Surrogate-model predictions for known or invented materials

Q: What does ML-r2SCAN+rVV10 give for YSc6InTe12 in R-3 (remark: without LO-TO splitting)?
A: The highest phonon wavenumber at q = 0 (without LO–TO splitting) is 247 cm^-1.

Q: What does ML-DFT-r2SCAN give for C₂HfO₅ in C2/c (remark: without LO-TO splitting)?
A: The highest phonon wavenumber at q = 0 (without LO–TO splitting) is 1699 cm^-1.

Task: estimate the ML-DFT-r2SCAN result for AsB₃CsNbSe₄ in I2₁2₁2₁ (remark: without LO-TO splitting).
Answer: highest phonon wavenumber at q = 0 (without LO–TO splitting) 770 cm^-1

Q: What does ML-DFT-r2SCAN give for Y4Zn4PdRu3 in Pnma (remark: without LO-TO splitting)?
A: The highest phonon wavenumber at q = 0 (without LO–TO splitting) is 233 cm^-1.

Q: What does ML-r2SCANh give for Nd2Ti3O8I2 in Pbcn (remark: without LO-TO splitting)?
A: The highest phonon wavenumber at q = 0 (without LO–TO splitting) is 913 cm^-1.

Q: What does ML-DFT-r2SCAN give for O₇Pt₂Sc₂ in Fd3̄m (remark: without LO-TO splitting)?
A: The highest phonon wavenumber at q = 0 (without LO–TO splitting) is 738 cm^-1.

Task: estimate the ML-r2SCAN+rVV10 result for At₃Cl₂ in P1 (remark: without LO-TO splitting).
Answer: highest phonon wavenumber at q = 0 (without LO–TO splitting) 241 cm^-1

Q: What does ML-r2SCAN+rVV10 give for Bi₂Ca₈N₂PoTe in P1 (remark: without LO-TO splitting)?
A: The highest phonon wavenumber at q = 0 (without LO–TO splitting) is 436 cm^-1.

Task: estimate the ML-DFT-r2SCAN result for BiInCr2S6 in P21/m (remark: without LO-TO splitting).
Answer: highest phonon wavenumber at q = 0 (without LO–TO splitting) 379 cm^-1

Task: estimate the ML-DFT-r2SCAN result for Ag₆CaO₈ in P3m1 (remark: without LO-TO splitting).
Answer: highest phonon wavenumber at q = 0 (without LO–TO splitting) 571 cm^-1

Task: estimate the ML-DFT-r2SCAN result for CaGe₄O₁₀S₅Si₂Sr₂ in P1̄ (remark: without LO-TO splitting).
Answer: highest phonon wavenumber at q = 0 (without LO–TO splitting) 1016 cm^-1

Q: What does ML-r2SCAN+rVV10 give for chalcopyrite MgSb₂Sn (remark: without LO-TO splitting)?
A: The highest phonon wavenumber at q = 0 (without LO–TO splitting) is 258 cm^-1.